Machine-learning estimates for known or invented materials:

ML-r2SCAN+rVV10 predicts that Cu3Al(001) (Pmmn)/MoSe2(0001) (P63/mmc) has an interface dipole barrier of 0.3 eV.